Neural-network predictions (not simulated directly)

When Ag8Ge4OSe4S7 (#1) is calculated with ML-r2SCAN and HSE06, the optical dielectric constant is 6.44.

When non-crystalline Ge0.1Sb0.08Te0.62S0.2 is calculated with an ML model of a learned potential, the density (d) is 5.08 g/cm³.